A fitted model's guesses for materials that may not exist (not calculations):

Calculations on an ordered CdSnSb₀.₅As₁.₅(20-1) slab [C2, no. 5] (from the bulk band edges) with ML-HSE06 yield a valence band maximum below the vacuum level of 4.87 eV.
With an ML model of the study of a defect (r²SCAN, against HSE06's band edges, with one trapped carrier's self-interaction removed), we obtain for interstitial Zn in Ga2SiO5 [C2/c] (remark: further charges may be stable) an E_form (mid-gap Fermi level, growth conditions favoring the defect) of 1.82 eV.
Calculations on C12H12O3S [P-1] with ML-r²SCAN+U yield a formation energy per atom of -0.22 eV per atom.
With ML-r²SCAN+rVV10 with HSE06 band edges, we obtain for GaSb(110) (F-43m) contacted by Ti₃AlC(100) (Pm-3m) (remark: this method failed a lab check) an E_c − E_F at the interface of 0.38 eV.
Calculations on a ZrB₁₂ contact to Si(111), with Mo segregation with ML-r²SCAN yield an interface energy of 0.89 J/m^2.
Calculations on Bi₂MgO₆Ti [P1, no. 1] with ML-HSE06 yield a high-frequency dielectric constant ε_∞ of 5.05.
With ML-r²SCAN, we obtain for Fe₃Ir₄Se₉ [P-1, no. 2] (at 300 kelvin) a κ_L (isotopically pure) of 4.0 W/m-K.
With ML-r²SCAN+rVV10 with HSE06 band edges, we obtain for Nb₂CS₂/ML MoTe₂ (remark: this method failed a lab check) an E_c − E_F at the interface of 1.39 eV.
With ML-r²SCAN, we obtain for an AuIn₂Y(001) slab [I4/mmm, no. 139] an electron work function of 4.20 eV.
With an ML model of a learned potential, we obtain for amorphous arsenic-antimony-tellurium-selenium (21 at.% As, 10 at.% Sb, 28 at.% Te and 41 at.% Se) a mass density of 4.97 g/cm³.
Calculations on the (01-12) surface of Fe6Nb23 [R32] with ML-RPBE yield an E_ads of OH (RPBE) of -1.68 eV.
With ML-r²SCAN, we obtain for a CaSi contact to AlSb(001) an interface energy of -0.16 J/m^2.